Task: estimate the ML-r2SCAN+rVV10 with HSE06 band edges result for substitutional Hg on the S site in monoclinic BaS2 (C2/c) (under the most favorable growth conditions for the defect) (remark: further charges may be stable).
Answer: ΔHf (EF = E_VBM + Eg/2) 2.2 eV

Task: estimate the ML model of a dielectric-dependent hybrid with spin–orbit coupling result for the β-Al0.25In0.5Ga1.25O3/β-Ga1.75In0.25O3 heterojunction, strained to β-Al0.75Ga1.25O3 (001) (remark: this method failed a lab check).
Answer: band offset CBM(β-In0.25Ga1.75O3) − CBM(β-Al0.25In0.5Ga1.25O3) 0.1 eV

Task: estimate the ML-DD-RSH-CAM result for interstitial Al in AlN (P63mc) (remark: further charges may be stable).
Answer: (+/0) defect level above the top of the valence band 5.8 eV

Task: estimate the ML model of a learned potential result for melt-quenched amorphous Si0.51Mg0.29Y0.2O0.962N0.432.
Answer: mass density 3.4 g/cm3

Task: estimate the ML-r2SCAN result for CaRuF6 (R-3) (remark: without LO-TO splitting).
Answer: highest phonon wavenumber at q = 0 (without LO–TO splitting) 628 cm^-1

Task: estimate the ML-r2SCAN with HSE06 band edges result for substitutional Be on the B site in orthorhombic Ca4LaB3F20 (P21212) (remark: further charges may be stable).
Answer: acceptor ionization energy (0/−) 3.0 eV

Task: estimate the ML-r2SCAN+rVV10 result for melt-quenched amorphous 60.1SnO2-36.3HfO2-3.6Ga2O3 (mol%) (remark: a learned potential made the glass).
Answer: mass density 7.5 g/cm3

Task: estimate the ML-HSE06 result for monoclinic CaSc3O8 (C2/m).
Answer: ε_inf 3.8

Q: What does ML-r2SCAN give for Pt3Ni deposited on alumina, interfacial oxygen 4.5 nm⁻² (remark: a learned potential made the glass; this method failed a lab check)?
A: The effective work function is 6.1 eV.

Q: What does ML-r2SCAN give for ZnInB (R-3m)?
A: The ħω_p is 7.0 eV.

Q: What does ML-r2SCAN and r2SCAN+rVV10 give for monoclinic AgGaP2Se6 (C2)?
A: The total (electronic + ionic) dielectric constant is 15.

Task: estimate the ML-r2SCAN result for a-Nb77Y23 (remark: a learned potential made the glass).
Answer: mass density 7.1 g/cm3

Task: estimate the ML-r2SCAN result for the (001) surface of Ba8NiAgAu2 (P2/m).
Answer: vacuum work function 2.4 eV

Q: What does ML-r2SCAN give for amorphous Al36Hf33Ti17Sr14 oxynitride with 40% N (remark: a learned potential made the glass)?
A: The static dielectric constant is 17.

Q: What does ML-HSE06 give for the (010) orthorhombic Ag2AuCrS4 surface (Pbam) (from the bulk band edges)?
A: The VBM depth below vacuum is 6.1 eV.

Q: What does an ML model of the study of adsorption in HSE06 (starting from r2SCAN's structures) give for the (0001) rhombohedral Ba3Pt7B2 surface (R-3m)?
A: The E_ads of CO (HSE06) is -2.1 eV.

Task: estimate the ML-r2SCAN result for the (001) monoclinic LaAlGeO5 surface (C2/c) (from the bulk band edges).
Answer: VBM depth below vacuum 6.7 eV

Q: What does ML-HSE06, on the structure from r2SCAN+U give for Ba3Bi3SbSi2O14 (P321)?
A: The ε_inf is 3.6.

Task: estimate the ML-HSE06 result for monoclinic Lu6Sc5AlO18 (Cm).
Answer: ε_inf 3.6

Task: estimate the ML-r2SCAN+rVV10 result for 2L-PbF4 (remark: this method failed a lab check).
Answer: work of separation W_sep 0.44 J m⁻²

Q: What does an ML model of the study of a defect (r2SCAN+rVV10, against HSE06's band edges, with one trapped carrier's self-interaction removed) give for Ga on Ge's site in GeSe2 (Fdd2) (remark: further charges may be stable)?
A: The mid-gap defect formation energy in the most favourable chemical-potential limit is 0.3 eV.

Q: What does ML-r2SCAN+rVV10 give for the zirconium silicon selenide/monolayer indium monoselenide contact?
A: The unrelaxed work of adhesion is 0.3 J m⁻².

Task: estimate the ML-r2SCAN+rVV10 result for melt-quenched amorphous 47ZrO2·39HfO2·14GeO2 (remark: a learned potential made the glass).
Answer: mass density 6.9 g/cm3

Q: What does ML-r2SCAN+rVV10 give for rhombohedral LaTh2ON3 (R-3m)?
A: The estimated electronic band gap is 1.5 eV.